InAlCO [P63mc], C vacancy, in the growth that favours it most by ML-r²SCAN with HSE06 band edges (remark: further charges may be stable) -> formation energy for E_F in the middle of the band gap 1.79 eV